crystal, symmetry, case, theory, result
orthorhombic Sc5TiCu6, "Immm, No. 71", -, ML-r2SCAN, predicted band gap 0.0 eV
rhombohedral vanadium monoxide (VO), "R-3m, No. 166", "neutral vacant O site, oxygen-rich environment", ML-r2SCAN, formation energy 5.8 eV